Estimates for ideal, clean interfaces

| compound | method | remark | result |
|---|---|---|---|
| LaZn$_5$(10$\bar{1}$0)/Cr$_2$AlC(10$\bar{1}$0) | ML-estimated r2SCAN+rVV10 | - | separation work 2.1 J/m² |
| Fm-3m LaMg3(100) on P4/mmm NbRu(110) | ML-estimated r2SCAN+rVV10 | - | separation work 2.62 J/m² |
| Sr(001) on MoN(0001) (δ-MoN structure) | ML-estimated r2SCAN+rVV10 | this method has passed no lab check, and failed one on pairs that react | ideal work of separation (W$_{sep}$) 2.48 J/m² |
| Ni$_3$Ge(111)/K$_2$S(111) | ML-estimated r2SCAN+rVV10 | this method failed a lab check: work of separation | separation work 0.51 J/m² |